Machine-learning estimates, not calculations

[ML-estimated r2SCAN] ZnTe [F-43m], Sb_i^+2, zinc-blende: migration barrier = 0.82 eV
[ML-HSE06] β-Ga2O3, Ge_Ga substitutional defect adjacent to Co at an interstitial site: defect-pair binding energy for Ge_Ga(+1) + Co_i(+1) → Ge_Ga–Co_i(+2) = -0.49 eV
[ML-predicted HSE06] hexagonal La2O3, P substituting for O paired with a single Hf atom replacing La at nearest-neighbour distance (remark: shallow levels aren't counted): thermodynamic +4/+2 level above the valence band = 2.37 eV
[estimated HSE06] rutile GeO2, Br interstitial in the +3 charge state: kinetic barrier to long-range diffusion = 1.56 eV
[estimated HSE06] 2H-WS2 [P63/mmc], substitutional N on the S site as a nearest neighbour of one Ti atom in place of a host W atom: energy released by the reaction N_S(0) + Ti_W(0) → N_S–Ti_W(0) = 0.26 eV
[ML-predicted HSE06] wurtzite GaN [P63mc], Hf-on-Ga substitution and Sn on the Ga sublattice side by side (remark: shallow levels aren't counted): thermodynamic +1/0 level above the valence band = 3.17 eV
[ML-estimated HSE06] tetragonal SrTiO3, Nb in place of one Sr atom next to a Re_Ti substitution: binding energy (positive if they attract) (Nb_Sr(+3) + Re_Ti(+2) → Nb_Sr–Re_Ti(+5)) = -0.14 eV
[ML-estimated HSE06] 2H-AlN, first-neighbour pair formed by the Se-on-N substitution and Ca at a site normally held by Al: charge-neutral pair binding energy = 4.89 eV
[surrogate HSE06] germanium, 1NN complex of the Na_Ge substitutional defect with the H interstitial: charge-neutral pair binding energy = 2.06 eV
[ML-estimated HSE06] zinc-blende GaP, Ga vacancy as a nearest neighbour of an extra O atom between lattice sites: energy lowering upon pairing, v_Ga(-2) + O_i(0) → v_Ga–O_i(-2) = 0.76 eV
[ML-estimated HSE06] zinc-blende AlAs, Te substituting for As next to substitutional Ni on the Al site: reaction energy gain for Ni_Al(0) + Te_As(+1) → Ni_Al–Te_As(+1) = 0.22 eV
[ML-predicted HSE06] InGaZnO4 [P2/m], Li on Ga's site next to Te on O's site, an ordered alloy (remark: shallow levels aren't counted): -1/-2 level relative to the VBM = 2.35 eV
[surrogate HSE06] HfSiO4 [I41/amd], S_O-Ta_Hf complex (remark: shallow levels aren't counted): -3/-4 thermodynamic level below the CBM = 0.33 eV
[ML-r2SCAN] HfO2 [P21/c], O-site P with an adjacent O vacancy in charge state -1, monoclinic: rate-limiting migration barrier = 3.1 eV
[ML-estimated HSE06] bixbyite Y2O3, one La atom in place of a host Y atom and the Zr_Y substitutional defect side by side: binding energy (positive if they attract) (Fermi level at the conduction band's bottom) = 0.11 eV
[ML-HSE06] Si2N2O [Cmc21], nearest-neighbor pair of a Te atom occupying an O site and a Ga_Si substitution: complex binding energy, Ga_Si(-1) + Te_O(+1) → Ga_Si–Te_O(0) = 1.51 eV
[ML-HSE06] SiC [P63mc], migration of interstitial As, 4H, charge -1: hopping barrier for long-range diffusion = 1.92 eV
[ML-estimated HSE06] zinc-blende InP, F on P's site next to Si on In's site (remark: shallow levels aren't counted): E(+1/0) − E_VBM = 1.19 eV
[estimated r2SCAN] MgO, interstitial Cl atom carrying total charge -1, rock-salt: migration enthalpy = 1.08 eV
[estimated HSE06] β-Si3N4, H atom at an interstitial site beside Se in place of one N atom: binding energy in the neutral charge state = 3.51 eV
[ML-estimated HSE06] silicon, Bi_Si-O_Si pair: binding energy for Bi_Si(+1) + O_Si(0) → Bi_Si–O_Si(+1) = 1.49 eV
[estimated HSE06] theta-Al2O3 [C2/m], V_Al vacancy beside arsenic substituting for oxygen: pair binding energy for a Fermi level at the conduction band's bottom = -0.47 eV
[ML-estimated r2SCAN] fcc Ag, vacancy-mediated Li_Ag (V_Ag partner): kinetic barrier to long-range diffusion = 0.46 eV
[ML-r2SCAN] Ru [P63/mmc], W substituting Ru and migrating via a Ru vacancy, hcp: diffusion barrier = 2.43 eV
[estimated HSE06] monoclinic ZrO2, substitutional O on the Zr sublattice beside La at a Zr site: energy lowering upon pairing, La_Zr(-1) + O_Zr(0) → La_Zr–O_Zr(-1) = 0.89 eV
[ML-predicted HSE06] cubic BN, nearest-neighbour configuration of S at a site normally held by N and the Hf_B substitutional defect (remark: shallow levels aren't counted): transition level above valence band (+2/+1) = 3.6 eV
[ML-estimated HSE06] rutile SnO2, single Sb atom replacing Sn directly beside Cr at an interstitial site: binding energy of the +2 complex = -0.37 eV
[ML-predicted HSE06] α-SnO [P4/nmm], complex of Te occupying one O site and a single Be atom replacing Sn at nearest-neighbour separation: energy released by the reaction Be_Sn(0) + Te_O(0) + h⁺ → Be_Sn–Te_O(+1) = 1.07 eV
[estimated HSE06] zinc-blende ZnS, Al_Zn-N_S pair: binding energy of the pair in charge state 0 = 1.01 eV
[estimated HSE06] α-quartz SiO2, Se occupying one O site and N on the O sublattice on neighbouring sites: neutral binding energy = 0.36 eV
[estimated HSE06] zinc-blende GaAs [F-43m], first-neighbour pair formed by one Be atom in an interstitial position and Cl at a site normally held by As: binding energy (positive if they attract) (Cl_As(0) + Be_i(0) → Cl_As–Be_i(0)) = 0.9 eV
[estimated HSE06] ZnO, -2 state of Sn(Zn) diffusing via V(Zn), wurtzite: migration enthalpy = 1.4 eV